These calculated values have been blurred a little, so none is exact.

In this work, the diffusion activation energy for Cu migration by the vacancy mechanism in Ag (Fm-3m, fcc, on Ag's site, paired with a vacancy of Ag) at the approximate r2SCAN level is about 1.27 eV.
Result for diffusion of Ir-site Mg via Ir vacancies in fcc Ir, approximate r2SCAN level, diffusion activation energy: about 4.20 eV.
Approximate r2SCAN puts the diffusion activation energy for diffusion of Pt-site Mn via Pt vacancies in fcc Pt (remark: In r2SCAN the guest polarises the host, so that the supercell has 16 Bohr magnetons at the lowest form, and 8 at the saddle) at about 1.5 eV.
Question: For diffusion of Cu-site Pd via Cu vacancies in fcc Cu, what is the diffusion activation energy in approximate r2SCAN? Answer: 2.32 eV.
The approximate r2SCAN result for the diffusion activation energy of diffusion of W-site Pd via W vacancies in bcc W is 5.16 eV.
The predicted diffusion activation energy for Pd migration by the vacancy mechanism in Pt (Fm-3m, fcc, on Pt's site, paired with a vacancy of Pt), using approximate r2SCAN, is 1.98 eV.
The diffusion activation energy obtained with approximate r2SCAN for diffusion of Ti-site Mo via Ti vacancies in hcp Ti is about 2.43 eV.
The short answer is that the approximate r2SCAN diffusion activation energy for diffusion of W-site Cu via W vacancies in bcc W is about 5.70 eV.
Within the approximate r2SCAN approximation, the diffusion activation energy for diffusion of Ti-site Mg via Ti vacancies in hcp Ti takes the value about 2.88 eV.
The approximate r2SCAN number for the diffusion activation energy of diffusion of Pt-site Ti via Pt vacancies in fcc Pt (remark: The lowest form has the vacancy as far from the guest as the definition allows, so they may repel, and be kept together only by the definition) is about 1.83 eV.
Note that the approximate r2SCAN diffusion activation energy for diffusion of Au-site Pt via Au vacancies in fcc Au is about 1.67 eV.
For the diffusion activation energy for diffusion of Pt-site Nb via Pt vacancies in fcc Pt (remark: The lowest form has the vacancy as far from the guest as the definition allows, so they may repel, and be kept together only by the definition), the approximate r2SCAN value is about 2.65 eV.
At the approximate r2SCAN level, the diffusion activation energy for Pd migration by the vacancy mechanism in Ir (Fm-3m, fcc, on Ir's site, paired with a vacancy of Ir) is 3.94 eV.
Approximate r2SCAN diffusion activation energy for diffusion of Rh-site Ru via Rh vacancies in fcc Rh: about 4.20 eV.
